All results below come from a machine-learned surrogate that estimates what the named method would give; none is a calculation or measurement. Some random noise has been added.

With the ML-predicted r2SCAN functional, the segregation energy per atom (most stable interface position minus a position inside the semiconductor) for an interface between Rh2Ge and Ge(111) containing substitutional Al (remark: an idealized interface) works out to -1.3 eV.
When Ag(001) on corundum-type Al2O3(0001) with 5.1e14 C atoms per square centimetre where the two meet (remark: not checked against measurements) is treated with ML-predicted r2SCAN, the work of separation (relaxed, with the impurity staying on whichever surface gives the lower energy) is 0.4 J/m².
With the ML-predicted r2SCAN functional, the work of separation (relaxed separated slabs minus the joined interface, per unit area, with the impurity on its preferred side) for Ir(111) bonded to Pt-ended PtCoO2(0001) (delafossite structure) with O at 3/4 monolayer coverage in between (remark: not checked against measurements) works out to 2.35 J/m2.
The ML-predicted r2SCAN functional places the best-site segregation energy for the Zr_i defect at the junction of Sn and Si(001) (remark: an idealized interface) at -1.95 eV.
For the Ti(0001)-on-FeB-type TiB(210) interface carrying 12.8 atoms of N per square nanometre (remark: not checked against measurements), the relaxed separation energy per unit area expected from ML-predicted r2SCAN is 2.9 J/m².
Q: What is the ML-predicted r2SCAN work of separation (relaxed separated slabs minus the joined interface, per unit area, with the impurity on its preferred side) for MoSi2(101) (molybdenum disilicide structure) coated with W(110), with 3.7 atoms of O per square nanometre at the boundary (remark: not checked against measurements)? A: about 2.80 J/m2.
The energy of segregation (dopant at the optimal interface site minus dopant in the semiconductor) obtained with ML-predicted r2SCAN for Al occupying one Si site at the interface of YAs on Si(001) (remark: an idealized interface) is about -1.5 eV.
The ML-predicted r2SCAN+rVV10 result for the film-substrate work of separation (including relaxation, with the impurity remaining on the surface where it is more stable) of Au(001)/CoSi(110) (FeSi structure) with O at a dose of 4.9e14 cm^-2 between film and substrate (remark: this method has passed no lab check, and failed one on pairs that react) is 1.15 J/m².
[ML-predicted r2SCAN+rVV10] The relaxed film-substrate work of separation for Cu(111) bonded to rhombohedral trifluoride-type AlF3(01-12) with F at a coverage of 2/3 ML in between (remark: this method failed a lab check: a work of adhesion's change between two substrates) is 0.7 J/m².
